Estimated by a model fitted to DFT

With estimated HSE06 hybrid DFT, we obtain for a nearest-neighbor S_i–K_W pair in tungstenite (S2W) in P6_3/mmc (remark: shallow levels aren't counted) a transition level ε(+/0) measured from the VBM of 0.14 eV. Calculations on a nearest-neighbor Ni_i–Li_i pair in bixbyite In2O3 in Ia-3 with ML-predicted HSE06 hybrid DFT yield a binding energy of the complex for (Li_i–Ni_i)[+] from Li_i[+] + Ni_i[0] (positive means attraction) of 0.16 eV. With surrogate HSE06 hybrid DFT, we obtain for I on O's site next to Mg on Hf's site in monoclinic HfO2 in P21/c a binding energy of the complex for (I_O–Mg_Hf)[5+] from I_O[5+] + Mg_Hf[0] (positive means attraction) of 3.44 eV. With estimated HSE06 hybrid DFT, we obtain for a nearest-neighbor Y_Si–F_Si pair in Si a binding energy of the complex for (F_Si–Y_Si)[+] from F_Si[+] + Y_Si[0] (positive means attraction) of 2.92 eV.